Surrogate-model predictions

We ran surrogate DFT-HSE06 on Na_Ti–Be_Ti in rutile TiO₂ (remark: shallow levels aren't counted) and found that its charge-state transition level (-3/-5) referenced to the VBM is 1.2 eV. We ran ML-predicted DFT-HSE06 on Cuᵢ–Au_Si in Si (remark: shallow levels aren't counted) and found that its acceptor ionization energy (0/-1) is 0.74 eV. We ran surrogate DFT-HSE06 on Ca-vacancy-assisted migration of Ca-site Zr in CaF₂ [Fm3̄m] (fluorite-type, -2 charge state) and found that its migration barrier is 2.36 eV. When Pd_C–Br_C in 4H-SiC [P6₃mc] is calculated with estimated DFT-HSE06 (remark: shallow levels aren't counted), the charge-state transition level (+2/+1) referenced to the VBM is 1.5 eV. We ran ML-DFT-r2SCAN on P migration by the vacancy mechanism in ZnSe [F-43m] (zinc-blende, on Se's site, paired with a vacancy of Se, charge 0) and found that its migration barrier is 2.01 eV. We ran estimated DFT-r2SCAN on migration of the Cu interstitial in SnO [P4/nmm] (tetragonal, +2 charge state) and found that its migration barrier is 0.63 eV. We ran surrogate DFT-HSE06 on Se_O–Ca_Hf in ferroelectric orthorhombic HfO₂ (remark: shallow levels aren't counted) and found that its charge-state transition level (0/-2) referenced to the VBM is 2.32 eV. We ran surrogate DFT-HSE06 on B on Mo's site next to F on S's site in 2H-MoS2 [P63/mmc] (remark: shallow levels aren't counted) and found that its charge-state transition level (-1/-2) referenced to the VBM is 0.6 eV. When Nᵢ–Be_Ce in ceria (CeO₂) [Fm3̄m] is calculated with ML-predicted DFT-HSE06, the Eb (> 0 is attractive) for Be_Ce (q = -2) + Nᵢ (q = -1) -> (Be_Ce-Nᵢ) (q = -3) is 0.64 eV. When Ag migration by the interstitial mechanism in LiTaO3 [R3c] (rhombohedral, charge 0) is calculated with ML-predicted DFT-HSE06, the migration barrier is 1.18 eV. We ran ML-DFT-HSE06 on Gaᵢ–Gaᵢ in GaN and found that its Eb (> 0 is attractive) for Gaᵢ (q = +1) + Gaᵢ (q = +1) -> (Gaᵢ-Gaᵢ) (q = +2) is 0.58 eV. When Mg on Si's site next to interstitial O in alpha-quartz SiO2 [P3221] is calculated with surrogate DFT-HSE06 (remark: shallow levels aren't counted), the charge-state transition level (+1/0) referenced to the VBM is 1.37 eV. When Hf on Ga's site next to Mo on Ga's site in zinc-blende GaP [F-43m] is calculated with ML-predicted DFT-HSE06, the Eb (> 0 is attractive) for Hf_Ga (q = +1) + Mo_Ga (q = -1) -> (Hf_Ga-Mo_Ga) (q = 0) is 0.56 eV. When Al on Si's site next to Ga on Si's site in ZrSiO4 [I41/amd] is calculated with ML-estimated DFT-HSE06, the Eb (> 0 is attractive) for Al_Si (q = -1) + Ga_Si (q = -1) -> (Al_Si-Ga_Si) (q = -2) is -0.31 eV. When Re on La's site next to interstitial Fe in hexagonal La2O3 [P-3m1] is calculated with estimated DFT-HSE06 (remark: shallow levels aren't counted), the charge-state transition level (+4/+3) under the CBM is 3.01 eV. When Zn_Cd–Se_Te in CdTe is calculated with estimated DFT-HSE06, the Eb (> 0 is attractive) for Se_Te (q = 0) + Zn_Cd (q = 0) -> (Se_Te-Zn_Cd) (q = 0) is 0.03 eV.